compound; symmetry; system; functional; surface energy [J/m^2]
MnTeSe4; C2/m, monoclinic; (10-1)-oriented surface; ML-r2SCAN+rVV10; 0.24
C7H7IO3; P21/c, monoclinic; (10-1)-oriented surface; ML-r2SCAN+rVV10; 0.14
barium zirconium oxide Ba3ZrO5; P-4n2, tetragonal; (103)-oriented surface; ML-DFT-r2SCAN; 0.82
Mg4Hg12Te15S; R3m, rhombohedral; (11-20)-oriented surface; ML-DFT-r2SCAN; 0.20